amorphous As43S57 | ML-r2SCAN+D3 (remark: a learned potential made the glass) | predicted gap without tail states: 2.1 eV
SiLaTeOx glass (Si:La:Te = 73:19:8) | ML-r2SCAN (remark: a learned potential made the glass) | predicted gap with tail states: 4.0 eV
Si–Se glass (33 at.% Si and 67 at.% Se) | ML-r2SCAN+D3 (remark: a learned potential made the glass) | predicted gap without tail states: 2.4 eV
SiAlSrOx glass (Si:Al:Sr = 59:22:19) | ML-r2SCAN (remark: a learned potential made the glass) | predicted gap with tail states: 4.5 eV